Estimates from a network trained on simulations for real and hypothetical materials:

ML-r2SCAN meta-GGA predicts that V2Ga2Ir (P63/mmc) has a predicted band gap of 0.0 eV. ML-r2SCAN meta-GGA predicts that the Pu3Sr5O12 (102) surface (#38) has a surface formation energy of 0.9 J/m2. ML-r2SCAN with HSE06 band edges gives Pd2As on AlGaSb2(001) (remark: this method failed a lab check) a Schottky barrier Φn of 0.5 eV. ML-r2SCAN meta-GGA predicts that amorphous Al60Si29La11 oxide (remark: a learned potential made the glass) has a total dielectric constant (electronic + ionic) of 9. ML-HSE06 hybrid DFT gives Cu3Cs2Ge3O4N4 (#81) an E_f of -0.6 eV atom⁻¹. ML-HSE06 with spin–orbit coupling gives the AlP0.125As0.875/Al0.875In0.125P heterojunction grown on GaAs(001) (remark: this method failed a lab check) a valence band lineup (first layer measured from the second layer) of 0.3 eV. ML-r2SCAN+rVV10 with HSE06 band edges predicts that the tetragonal CuMnAs(001)/cubic KCl(100) interface (remark: this method failed a lab check) has a Schottky barrier Φn of 2.3 eV. ML-r2SCAN+rVV10 predicts that YbCd7Al4As4Se8 (R3m) has a shear modulus of 21 GPa. ML-r2SCAN+rVV10 with HSE06 band edges gives cubic RbBr(100) on cubic LiCl(100) a valence band lineup (film measured from the substrate) of 0.9 eV. ML-r2SCAN meta-GGA predicts that Ba6GaN5 (P63/mcm) has an effective mass of holes of 1.7 m0. ML-r2SCAN with HSE06's shift gives amorphous Ge15Te66Se19 (remark: a learned potential made the glass; this method failed a lab check) a predicted optical gap E_opt from Tauc extrapolation of 0.7 eV. ML-HSEsol predicts that Sc2ZnO4 (#91) has a predicted band gap of 5.3 eV. ML-r2SCAN+rVV10 with HSE06 band edges predicts that Pb(001) on MgAl2O4(001) (spinel structure) has a Schottky barrier Φn of 3.2 eV. ML-r2SCAN+rVV10 gives the TlNa3I4 (12-38) surface (#166) a surface formation energy of 0.2 J/m2. ML-r2SCAN+rVV10 predicts that I-4 Ni3P(101) on Im-3m Mo(110), fit 2 (remark: this method failed a lab check) has a work of separation per unit area of 4.5 J/m2. ML-r2SCAN with HSE06's shift gives a-Se77As11Ta9P3 (remark: a learned potential made the glass; this method failed a lab check) a predicted optical gap E_opt from Tauc extrapolation of 1.5 eV. ML-r2SCAN meta-GGA gives the (0001) surface of BeSi(BO3)2 (R-3) an IP of 7.3 eV. ML-r2SCAN meta-GGA gives amorphous B50Zr20Si18Ti12 oxide (remark: a learned potential made the glass) a total dielectric constant (electronic + ionic) of 8. ML-r2SCAN meta-GGA predicts that the CaBa2O3 (001) surface (#47) (from the bulk band edges) has an IP of 3.1 eV. ML-r2SCAN+rVV10 predicts that a neutral tellurium vacancy (VTe) in NbTe2 (niobium(IV) telluride) (#31) (at the Te-rich extreme) has a formation energy of 2.3 eV. ML-r2SCAN meta-GGA predicts that In6S (R-3m) has a predicted band gap of 0.0 eV. ML-HSE06 hybrid DFT predicts that the Pr3SbO3 (010) surface (#12) (from the bulk band edges) (remark: 4f levels left out) has an IP of 2.8 eV. ML-r2SCAN+rVV10 gives C13H8CuF3Ba2Se (#12) a CBM effective mass of 2.3 m0. ML-r2SCAN meta-GGA gives Ba and Mg on each other's sites in Ba3MgSn2 (Ibam) (charge: 0) a close anti-site pair energy of 1.3 eV.